Machine-learning estimates, not calculations

crystal	space group	system	functional	result
diamond cubic Si	Fd-3m	Cr interstitial next to the Fe interstitial	ML-DFT-HSE06	E<sub>b</sub> (neutral pair from neutral constituents, isolated defects minus complex) 0.56 eV
cubic Y2O3	Ia-3	Mo on Y's site next to Te on O's site	ML-estimated DFT-HSE06	E<sub>b</sub> (Mo<sub>Y</sub><sup>2-</sup> + Te<sub>O</sub><sup>-</sup> → (Mo<sub>Y</sub>-Te<sub>O</sub>)<sup>3-</sup>, isolated defects minus complex) 1.47 eV
zincite (ZnO)	-	Te atom occupying an O lattice site next to the N interstitial	ML-DFT-HSE06	E<sub>b</sub> (Fermi level at the valence band maximum, isolated defects minus complex) 0.1 eV
cubic ZnTe	F-43m	Y atom occupying a Zn lattice site next to a Te vacancy defect	ML-estimated DFT-HSE06	E<sub>b</sub> (Y<sub>Zn</sub><sup>+</sup> + Vac<sub>Te</sub><sup>0</sup> → (Y<sub>Zn</sub>-Vac<sub>Te</sub>)<sup>+</sup>, isolated defects minus complex) 0.68 eV
cuprite Cu<sub>2</sub>O	-	Cl interstitial next to the Li interstitial	ML-estimated DFT-HSE06	E<sub>b</sub> (neutral pair from neutral constituents, isolated defects minus complex) 1.79 eV
Si2N2O	Cmc21	Hf on Si's site next to N on O's site	ML-estimated DFT-HSE06	E<sub>b</sub> (Hf<sub>Si</sub><sup>0</sup> + N<sub>O</sub><sup>0</sup> → (Hf<sub>Si</sub>-N<sub>O</sub>)<sup>0</sup>, isolated defects minus complex) -0.1 eV
beta-Ga<sub>2</sub>O<sub>3</sub>	C2/m	C atom occupying an O lattice site next to an O-on-Ga antisite defect	ML-DFT-HSE06	E<sub>b</sub> (neutral pair from neutral constituents, isolated defects minus complex) 3.99 eV
molybdenite (MoS<sub>2</sub>)	P6<sub>3</sub>/mmc	Re atom occupying a Mo lattice site next to a Ta atom occupying a Mo lattice site	ML-estimated DFT-HSE06	E<sub>b</sub> (neutral pair from neutral constituents, isolated defects minus complex) 1.37 eV
C	Fd-3m	interstitial H next to interstitial Li	estimated DFT-HSE06	E<sub>b</sub> (Fermi level at the valence band maximum, isolated defects minus complex) -0.36 eV
zinc-blende InP	F-43m	F on P's site next to S on P's site	surrogate DFT-HSE06	E<sub>b</sub> (F<sub>P</sub><sup>2+</sup> + S<sub>P</sub><sup>+</sup> → (F<sub>P</sub>-S<sub>P</sub>)<sup>3+</sup>, isolated defects minus complex) -0.4 eV
alpha-quartz SiO<sub>2</sub>	-	Al atom occupying a Si lattice site next to a Li atom occupying a Si lattice site	surrogate DFT-HSE06	E<sub>b</sub> (Al<sub>Si</sub><sup>-</sup> + Li<sub>Si</sub><sup>-</sup> → (Al<sub>Si</sub>-Li<sub>Si</sub>)<sup>2-</sup>, isolated defects minus complex) 0.04 eV
rhombohedral LaAlO3	R-3c	Be on Al's site next to interstitial vanadium (V, which isn't a vacancy)	ML-DFT-HSE06	E<sub>b</sub> (Fermi level at the valence band maximum, isolated defects minus complex) 0.29 eV
wurtzite GaN	-	As atom occupying a N lattice site next to the C interstitial	surrogate DFT-HSE06	E<sub>b</sub> (Fermi level at the valence band maximum, isolated defects minus complex) 0.29 eV
theta-Al<sub>2</sub>O<sub>3</sub>	C2/m	Fe atom occupying an Al lattice site next to a N atom occupying an O lattice site	ML-predicted DFT-HSE06	E<sub>b</sub> (neutral pair from neutral constituents, isolated defects minus complex) 0.6 eV
HfZrO4	Pc	Sc on Hf's site next to Zn on Hf's site, an ordered alloy	estimated DFT-HSE06	E<sub>b</sub> (Sc<sub>Hf</sub><sup>0</sup> + Zn<sub>Hf</sub><sup>0</sup> → (Sc<sub>Hf</sub>-Zn<sub>Hf</sub>)<sup>0</sup>, isolated defects minus complex) 0.82 eV
4H-SiC	P63mc	I on C's site next to Si on C's site	ML-DFT-HSE06	E<sub>b</sub> (neutral pair from neutral constituents, isolated defects minus complex) -0.03 eV
α-quartz GeO<sub>2</sub>	-	Ga atom occupying a Ge lattice site next to an O-on-Ge antisite defect	surrogate DFT-HSE06	E<sub>b</sub> (Ga<sub>Ge</sub><sup>-</sup> + O<sub>Ge</sub><sup>0</sup> → (Ga<sub>Ge</sub>-O<sub>Ge</sub>)<sup>-</sup>, isolated defects minus complex) 0.56 eV
c-BN	-	Be atom occupying a B lattice site next to a Ca atom occupying a B lattice site	ML-DFT-HSE06	E<sub>b</sub> (Be<sub>B</sub><sup>-</sup> + Ca<sub>B</sub><sup>0</sup> → (Be<sub>B</sub>-Ca<sub>B</sub>)<sup>-</sup>, isolated defects minus complex) 0.34 eV
anatase TiO<sub>2</sub>	I4<sub>1</sub>/amd	Al atom occupying a Ti lattice site next to a Si atom occupying an O lattice site	surrogate DFT-HSE06	E<sub>b</sub> (neutral pair from neutral constituents, isolated defects minus complex) 2.88 eV
baddeleyite (ZrO<sub>2</sub>)	-	Li atom occupying a Zr lattice site next to a Se atom occupying an O lattice site	ML-estimated DFT-HSE06	E<sub>b</sub> (Li<sub>Zr</sub><sup>-</sup> + Se<sub>O</sub><sup>0</sup> → (Li<sub>Zr</sub>-Se<sub>O</sub>)<sup>-</sup>, isolated defects minus complex) 2.98 eV
zincblende GaP	-	Br atom occupying a P lattice site next to a K atom occupying a Ga lattice site	ML-estimated DFT-HSE06	E<sub>b</sub> (neutral pair from neutral constituents, isolated defects minus complex) 3.82 eV
wurtzite AlN	P63mc	Be on Al's site next to Fe on Al's site	estimated DFT-HSE06	E<sub>b</sub> (Fermi level at the conduction band minimum, isolated defects minus complex) -0.43 eV
2H-WSe<sub>2</sub>	P6<sub>3</sub>/mmc	As atom occupying a Se lattice site next to a Na atom occupying a W lattice site	ML-predicted DFT-HSE06	E<sub>b</sub> (As<sub>Se</sub><sup>-</sup> + Na<sub>W</sub><sup>-</sup> → (As<sub>Se</sub>-Na<sub>W</sub>)<sup>2-</sup>, isolated defects minus complex) 0.05 eV
zincblende SiGe	-	Ge vacancy defect next to the N interstitial, ordered mixed crystal	estimated DFT-HSE06	E<sub>b</sub> (Vac<sub>Ge</sub><sup>-</sup> + N<sub>i</sub><sup>-</sup> → (Vac<sub>Ge</sub>-N<sub>i</sub>)<sup>2-</sup>, isolated defects minus complex) 2.21 eV
beta-Si<sub>3</sub>N<sub>4</sub>	-	C atom occupying a Si lattice site next to the K interstitial	ML-DFT-HSE06	E<sub>b</sub> (Fermi level at the valence band maximum, isolated defects minus complex) 0.33 eV
zinc-blende GaAs	F-43m	Si on Ga's site next to Ta on Ga's site	surrogate DFT-HSE06	E<sub>b</sub> (Si<sub>Ga</sub><sup>+</sup> + Ta<sub>Ga</sub><sup>2+</sup> → (Si<sub>Ga</sub>-Ta<sub>Ga</sub>)<sup>3+</sup>, isolated defects minus complex) -0.58 eV
cubic GaSb	-	Mn atom occupying a Ga lattice site next to a Ga vacancy defect	estimated DFT-HSE06	E<sub>b</sub> (Fermi level at the conduction band minimum, isolated defects minus complex) -0.42 eV
monoclinic HfO<sub>2</sub>	-	Ag atom occupying a Hf lattice site next to a Re atom occupying a Hf lattice site	surrogate DFT-HSE06	E<sub>b</sub> (Ag<sub>Hf</sub><sup>2-</sup> + Re<sub>Hf</sub><sup>3+</sup> → (Ag<sub>Hf</sub>-Re<sub>Hf</sub>)<sup>+</sup>, isolated defects minus complex) 1.67 eV
c-In<sub>2</sub>O<sub>3</sub>	-	Ca atom occupying an In lattice site next to an In vacancy defect	ML-predicted DFT-HSE06	E<sub>b</sub> (Ca<sub>In</sub><sup>-</sup> + Vac<sub>In</sub><sup>0</sup> → (Ca<sub>In</sub>-Vac<sub>In</sub>)<sup>-</sup>, isolated defects minus complex) 0.55 eV
CuAu-type GaInAs<sub>2</sub>	-	Hf atom occupying an In lattice site next to the Li interstitial, ordered mixed crystal	surrogate DFT-HSE06	E<sub>b</sub> (Hf<sub>In</sub><sup>+</sup> + Li<sub>i</sub><sup>+</sup> → (Hf<sub>In</sub>-Li<sub>i</sub>)<sup>2+</sup>, isolated defects minus complex) -0.32 eV
diamond-cubic Ge	Fd-3m	Lu on Ge's site next to Si on Ge's site	ML-DFT-HSE06	E<sub>b</sub> (neutral pair from neutral constituents, isolated defects minus complex) 0.03 eV
cubic CdTe	-	As atom occupying a Te lattice site next to a Ba atom occupying a Cd lattice site	ML-DFT-HSE06	E<sub>b</sub> (Fermi level at the valence band maximum, isolated defects minus complex) 0.5 eV